Estimates, from a fitted model

Columns: ML-estimated bulk modulus [GPa]; ML-estimated point of fusion [K]; ML-estimated average atomic volume [Å^3]; ML-estimated formation enthalpy [eV/atom]; ML-estimated Young's modulus [GPa]
NaFe4P12 is 142 1400 13.88 -0.44 252
Ni4Ta2O9 is 189 2100 10.49 -2.1 218
La11Ta4In9 is 57 1400 29.1 -0.43 76
Co2Ir is 247 1800 12.24 0.01 309
KAlGe2O6 is 83 1500 12.98 -2.4 127
TbTiNbO6 is 151 2000 12.17 -3.4 180
K0.7Na0.3Fe4Sb12 is 83 1100 23.1 -0.13 110
PtNF is 68 860 13.03 -0.28 88
NiSi3As3 is 85 1100 18.47 -0.22 124
Na3InSe3 is 22.6 990 27.1 -1.1 26.0
AlVFeC is 170 1800 11.26 -0.32 247
SrMnSi2O6 (C2/c) is 94 1500 12.24 -3.1 129
Ba10Al2.9Au0.1Ge7 is 33.3 1200 33.5 -0.62 45.7
Zn0.9Fe2.1O4 is 179 1700 10.60 -1.7 179
ZnCu2Se4SO12 is 35.4 820 13.83 -1.1 51
Y3Fe2BiO9 is 156 1800 12.65 -2.7 173